# Values estimated by a neural network for materials that may not exist

With ML-r²SCAN with HSE06's shift, we obtain for melt-quenched amorphous Ti₀.₆₄Ta₀.₂₂La₀.₁₄O₂.₀₄ (remark: a learned potential made the glass; this method failed a lab check) a predicted optical gap E_opt from Tauc extrapolation of 4.2 eV.
With ML-r²SCAN with HSE06's shift, we obtain for melt-quenched amorphous Hf₀.₅₉Y₀.₂₄Mg₀.₀₉Al₀.₀₈O₁.₇₅ (remark: a learned potential made the glass; this method failed a lab check) a predicted optical gap E_opt from Tauc extrapolation of 5.6 eV.
Calculations on melt-quenched amorphous Se₀.₄₄Sb₀.₂₇Zn₀.₁₉As₀.₁ with ML-r²SCAN with HSE06's shift (remark: a learned potential made the glass; this method failed a lab check) yield a predicted optical gap E_opt from Tauc extrapolation of 1.0 eV.
Calculations on melt-quenched amorphous Al₀.₄₇Ta₀.₂₆Ti₀.₁₉Si₀.₀₈O₁.₉ with ML-r²SCAN with HSE06's shift (remark: a learned potential made the glass; this method failed a lab check) yield a predicted optical gap E_opt from Tauc extrapolation of 4.4 eV.